ScBO3 [R-3c], substitutional Mn on the Sc site (Mn_Sc) by ML-r2SCAN with HSE06 band edges (remark: further charges may be stable) => (0/-1) charge transition level above the VBM 3.40 eV
SiO2 [I-42d], substitutional N on the O site (N_O) by ML-r2SCAN with HSE06 band edges (remark: further charges may be stable) => (0/-1) charge transition level above the VBM 4.05 eV
AlGaTeO6 [P42nm], vacancy on the O sublattice (V_O) by ML-r2SCAN with HSE06 band edges (remark: further charges may be stable) => (0/-1) charge transition level above the VBM 3.57 eV
CdMgTe2 [P3m1], substitutional Li on the Mg site (Li_Mg) by ML-r2SCAN+rVV10 with HSE06 band edges (remark: further charges may be stable) => (0/-1) charge transition level above the VBM 0.20 eV
Ta2ZnO6 [P42212], substitutional N on the O site (N_O) by ML-DD-RSH-CAM (remark: further charges may be stable) => (0/-1) charge transition level above the VBM 2.54 eV
RaMo4O16P2 [I-42m], vacancy on the Mo sublattice (V_Mo) by ML-r2SCAN with HSE06 band edges (remark: further charges may be stable) => (0/-1) charge transition level above the VBM 1.52 eV
Ba2Po4O9Cl2 [C2/m], substitutional C on the O site (C_O) by ML-r2SCAN with HSE06 band edges (remark: further charges may be stable) => (0/-1) charge transition level above the VBM 2.43 eV
MgScGaS4 [Imma], Hf on Ga's site by ML-HSE06 (remark: further charges may be stable) => (0/-1) charge transition level above the VBM 1.95 eV
Sc3YSe6 [P21/m], substitutional N on the Se site (N_Se) by ML-HSE06 (remark: further charges may be stable) => (0/-1) charge transition level above the VBM 0.02 eV
HgS [P3221], P on S's site by ML-r2SCAN+rVV10 with HSE06 band edges (remark: further charges may be stable) => (0/-1) charge transition level above the VBM 0.84 eV
K3TeCl [P21/m], antisite K on the Te sublattice (K_Te) by ML-HSE06 (remark: further charges may be stable) => (0/-1) charge transition level above the VBM 2.78 eV
Rb2IrAgH6 [P-3m1], Ir on H's site by ML-r2SCAN+rVV10 with HSE06 band edges (remark: further charges may be stable) => (0/-1) charge transition level above the VBM 2.66 eV
Sc4Sr3O9 [R-3m], substitutional Ba on the Sc site (Ba_Sc) by ML-HSE06 (remark: further charges may be stable) => (0/-1) charge transition level above the VBM 0.94 eV
Zn8Te2Se5S [P3m1], vacancy on the Se sublattice (V_Se) by ML-r2SCAN+rVV10 with HSE06 band edges (remark: further charges may be stable) => (0/-1) charge transition level above the VBM 1.25 eV
NaK2SbSe4 [I-42m], vacancy on the Na sublattice (V_Na) by ML-DD-RSH-CAM (remark: further charges may be stable) => (0/-1) charge transition level above the VBM 0.94 eV
LiSbTe2 [Pnma], vacancy on the Li sublattice (V_Li) by ML-r2SCAN+rVV10 with HSE06 band edges (remark: further charges may be stable) => (0/-1) charge transition level above the VBM 0.06 eV
Sr6ScIn(BO3)6 [R-3], N on O's site by ML-r2SCAN with HSE06 band edges (remark: further charges may be stable) => (0/-1) charge transition level above the VBM 2.59 eV
CdS [P63mc], substitutional Li on the Cd site (Li_Cd) by ML-r2SCAN+rVV10 with HSE06 band edges (remark: further charges may be stable) => (0/-1) charge transition level above the VBM 0.27 eV
TeO2 [P41212], substitutional S on the Te site (S_Te) by ML-r2SCAN with HSE06 band edges (remark: further charges may be stable) => (0/-1) charge transition level above the VBM 3.10 eV
Cu2BiLaO2Se2 [P4mm], substitutional Zr on the La site (Zr_La) by ML-HSE06 (remark: further charges may be stable) => (0/-1) charge transition level above the VBM 1.17 eV
BiBaSbO6 [P-31c], substitutional Rb on the Ba site (Rb_Ba) by ML-r2SCAN with HSE06 band edges (remark: further charges may be stable) => (0/-1) charge transition level above the VBM 1.12 eV
RhAgO2 [R-3m], substitutional C on the O site (C_O) by ML-r2SCAN with HSE06 band edges (remark: further charges may be stable) => (0/-1) charge transition level above the VBM 1.41 eV
MoWS4 [Amm2], substitutional As on the S site (As_S) by ML-r2SCAN+rVV10 with HSE06 band edges (remark: further charges may be stable) => (0/-1) charge transition level above the VBM 0.09 eV
Mg3SrSiN4 [I41/a], substitutional Fe on the Mg site (Fe_Mg) by ML-HSE06 (remark: further charges may be stable) => (0/-1) charge transition level above the VBM 3.38 eV
Ga2O3 [Cmc21], vacancy on the O sublattice (V_O) by ML-HSE06 (remark: further charges may be stable) => (0/-1) charge transition level above the VBM 4.61 eV
Zn2BaSi2O7 [Cmcm], substitutional F on the O site (F_O) by ML-DD-RSH-CAM (remark: further charges may be stable) => (0/-1) charge transition level above the VBM 6.77 eV
MgP2 [P43212], substitutional Po on the P site (Po_P) by ML-r2SCAN with HSE06 band edges (remark: further charges may be stable) => (0/-1) charge transition level above the VBM 1.66 eV
MoO3 [Ama2], V on Mo's site by ML-HSE06 (remark: further charges may be stable) => (0/-1) charge transition level above the VBM 1.52 eV
TiBa2Si2O8 [P4bm], substitutional K on the Ba site (K_Ba) by ML-DD-RSH-CAM (remark: further charges may be stable) => (0/-1) charge transition level above the VBM 2.29 eV
Sn2InBi3Se8 [C2/m], substitutional Mn on the In site (Mn_In) by ML-r2SCAN+rVV10 with HSE06 band edges (remark: further charges may be stable) => (0/-1) charge transition level above the VBM 0.19 eV
CdK4SbP [R3m], antisite P on the K sublattice (P_K) by ML-r2SCAN with HSE06 band edges (remark: further charges may be stable) => (0/-1) charge transition level above the VBM 1.22 eV
Ag2ScInO4 [P-3m1], N on O's site by ML-r2SCAN with HSE06 band edges (remark: further charges may be stable) => (0/-1) charge transition level above the VBM 0.88 eV